Crystal & Space group & System & Theory & Remark & Result \\
\hline
Ru2K3O6 & R3 & rhodium at the ruthenium position (Rh_Ru) & an ML model of the study of a defect (r2SCAN, against HSE06's band edges) & further charges may be stable & formation energy of the defect with the Fermi level at mid-gap, under growth conditions that favour it 0.11 eV \\
MgSrTe2O7 & Ama2 & fluorine at the oxygen position (F_O), under the most favorable growth conditions for the defect & ML-r2SCAN with HSE06 band edges & further charges may be stable & formation energy (EF = Eg/2) 0.53 eV \\
CaZr(PO4)2 & P-1 & Zr on Ca's site, in the growth that favours it most & ML-r2SCAN with HSE06 band edges & further charges may be stable & formation energy (EF = Eg/2) 0.43 eV \\
CaMgBO3F & P-6 & lutetium at the calcium position (Lu_Ca), under the most favorable growth conditions for the defect & ML-r2SCAN with HSE06 band edges & further charges may be stable & formation energy (EF = Eg/2) -0.16 eV \\
PtSnSrBaO6 & P6_3/mmc & arsenic at the tin position (As_Sn), under the most favorable growth conditions for the defect & ML-r2SCAN with HSE06 band edges & further charges may be stable & formation energy (EF = Eg/2) 1.03 eV \\
CaSiO3 & C2/c & iridium at the silicon position (Ir_Si), under the most favorable growth conditions for the defect & ML-r2SCAN with HSE06 band edges & further charges may be stable & formation energy (EF = Eg/2) 2.42 eV \\
In7AlP8 & F-43m & interstitial H, in the growth that favours it most & ML-r2SCAN+rVV10 with HSE06 band edges & further charges may be stable & formation energy (EF = Eg/2) 1.72 eV \\
Cd2Hg2MgSe5 & I-4m2 & interstitial hydrogen (H_i) & an ML model of the study of a defect (r2SCAN+rVV10, against HSE06's band edges) & further charges may be stable & formation energy of the defect with the Fermi level at mid-gap, under growth conditions that favour it 0.99 eV \\
VScO4 & I4_1/amd & interstitial boron (B_i) & an ML model of the study of a defect (r2SCAN, against HSE06's band edges) & further charges may be stable & formation energy of the defect with the Fermi level at mid-gap, under growth conditions that favour it 0.05 eV \\
ZrO2 & P21/c & interstitial H & an ML model of the study of a defect (r2SCAN, against HSE06's band edges) & further charges may be stable & formation energy of the defect with the Fermi level at mid-gap, under growth conditions that favour it 0.73 eV \\
In6AsP5 & C222 & antisite indium on the arsenic sublattice (In_As), under the most favorable growth conditions for the defect & ML-r2SCAN with HSE06 band edges & further charges may be stable & formation energy (EF = Eg/2) 1.77 eV \\
Zn4HgO5 & P3m1 & antimony at the oxygen position (Sb_O) & an ML model of the study of a defect (r2SCAN+rVV10, against HSE06's band edges, with one trapped carrier's self-interaction removed) & further charges may be stable & formation energy of the defect with the Fermi level at mid-gap, under growth conditions that favour it 4.49 eV \\
Bi2AgSe3Cl & P2_1/m & interstitial hydrogen (H_i), under the most favorable growth conditions for the defect & ML-r2SCAN+rVV10 with HSE06 band edges & further charges may be stable & formation energy (EF = Eg/2) 1.12 eV \\
B6As & R-3m & sulfur at the arsenic position (S_As), under the most favorable growth conditions for the defect & ML-r2SCAN with HSE06 band edges & further charges may be stable & formation energy (EF = Eg/2) 1.05 eV \\
SrNa4P2 & R-3m & vacant sodium site (Va_Na), under the most favorable growth conditions for the defect & ML-r2SCAN with HSE06 band edges & further charges may be stable & formation energy (EF = Eg/2) 0.41 eV \\
W3Ca2O8 & Cm & interstitial hydrogen (H_i) & an ML model of the study of a defect (r2SCAN, against HSE06's band edges) & further charges may be stable & formation energy of the defect with the Fermi level at mid-gap, under growth conditions that favour it 0.92 eV \\
Ga2ZnS4 & I-4 & carbon at the sulfur position (C_S), under the most favorable growth conditions for the defect & ML-r2SCAN with HSE06 band edges & further charges may be stable & formation energy (EF = Eg/2) 3.64 eV \\
Si & Cmcm & substitutional indium (In_Si), under the most favorable growth conditions for the defect & ML-r2SCAN with HSE06 band edges & further charges may be stable & formation energy (EF = Eg/2) 1.14 eV \\
CaZnOS & P63mc & F on S's site & an ML model of the study of a defect (r2SCAN, against HSE06's band edges, with one trapped carrier's self-interaction removed) & further charges may be stable & formation energy of the defect with the Fermi level at mid-gap, under growth conditions that favour it 1.26 eV \\
HfO2 & Pca2_1 & niobium at the hafnium position (Nb_Hf) & an ML model of the study of a defect (r2SCAN, against HSE06's band edges) & further charges may be stable & formation energy of the defect with the Fermi level at mid-gap, under growth conditions that favour it 0.53 eV \\
GaAl3P4 & P-43m & antisite phosphorus on the gallium sublattice (P_Ga), under the most favorable growth conditions for the defect & ML-r2SCAN with HSE06 band edges & further charges may be stable & formation energy (EF = Eg/2) 1.64 eV \\
ringwoodite (Mg2SiO4) & - & indium at the silicon position (In_Si), under the most favorable growth conditions for the defect & ML-r2SCAN with HSE06 band edges & further charges may be stable & formation energy (EF = Eg/2) 1.58 eV \\
InAgCaF6 & P4_2nm & interstitial copper (Cu_i), under the most favorable growth conditions for the defect & ML-r2SCAN with HSE06 band edges & further charges may be stable & formation energy (EF = Eg/2) 2.08 eV \\
Cu2AgPS4 & Pmn2_1 & chlorine at the sulfur position (Cl_S), under the most favorable growth conditions for the defect & ML-r2SCAN with HSE06 band edges & further charges may be stable & formation energy (EF = Eg/2) 1.36 eV \\